Machine-learning estimates, not calculations

compound; method; remark; separation work [J m⁻²]
monoclinic Sr₂Ru₃O₁₀(101̄) on top of cubic LaCd(100); estimated r2SCAN+rVV10; -; 6.39
monoclinic Ni₃Sn₄(100) on top of tetragonal YB₄(100); estimated r2SCAN+rVV10; -; 2.57
hexagonal TaB₂(0001) on top of body-centered cubic V(100); estimated r2SCAN+rVV10; -; 6.2
Fm-3m TiN(100) on R-3m GaGeTe(0001); estimated r2SCAN+rVV10; this method failed a lab check: work of separation; 0.51
Fm-3m Xe(110) on Pna21 BeSiN2(100); estimated r2SCAN+rVV10; -; 0.21
tetragonal K₂HgO₂(001) on top of cubic perovskite KMgH₃(110); estimated r2SCAN+rVV10; -; 0.22
α-V₃S(110) on top of tetragonal NbTe₄(110); estimated r2SCAN+rVV10; -; 1.22
inverse perovskite Ti₃InN(111) on top of hexagonal Be(101̄0); estimated r2SCAN+rVV10; -; 3.63
hexagonal TiB₂(101̄2) on top of monoclinic Ni₃Sn₄(001); estimated r2SCAN+rVV10; -; 3.15
orthorhombic Sb₂Se₃(100) on top of cubic PbF₂(110); estimated r2SCAN+rVV10; -; 0.28
P42/n Nb3Si(100) on P63/mmc Ru(10-10); estimated r2SCAN+rVV10; -; 4.93
α-Al(100) on top of monoclinic BiSe₂(100); estimated r2SCAN+rVV10; this method failed a lab check: work of separation; 1.33